{"compound": "orthorhombic intermetallic Y6Zn5Sn", "space_group": "Cmmm", "method": "ML-r2SCAN meta-GGA", "K0 [GPa]": 66}
{"compound": "monoclinic C2H9BKN (110)", "space_group": "P2_1/c", "method": "ML-r2SCAN meta-GGA", "specific surface energy [J/m^2]": 0.08}
{"compound": "β-Ga2O3(100)/Ta3Sb interface", "method": "ML-r2SCAN meta-GGA", "areal energy density of the interface [J/m^2]": -0.41}
{"compound": "orthorhombic intermetallic HoThCo4 (021)", "space_group": "Pmmm", "method": "ML-RPBE", "ΔE_C (RPBE) [eV]": 1.67}
{"compound": "monoclinic lanthanum tantalum sulfide (LaTaS4)", "space_group": "P2/c", "system": "interstitial H (H_i)", "method": "an ML model of the study of a defect (r2SCAN, against HSE06's band edges)", "remark": "further charges may be stable", "ΔEf of the defect at midgap under optimal growth conditions for its formation [eV]": 0.92}
{"compound": "monoclinic rubidium scandium titanium sulfide (Rb3Sc3Ti2S10)", "space_group": "Cm", "system": "(021) face", "method": "ML-r2SCAN+rVV10", "specific surface energy [J/m^2]": 0.51}
{"compound": "SrTiO3/SrHf0.5Sn0.5O3 heterostructure on a (001) NaNbO3 substrate", "method": "an ML model of a dielectric-dependent hybrid + spin-orbit coupling", "remark": "this method failed a lab check", "CBM of SrHf0.5Sn0.5O3 relative to SrTiO3 [eV]": 2.63}
{"compound": "orthorhombic intermetallic ZrAgAu (100)", "space_group": "Imm2", "method": "ML-RPBE", "work function Φ [eV]": 4.18}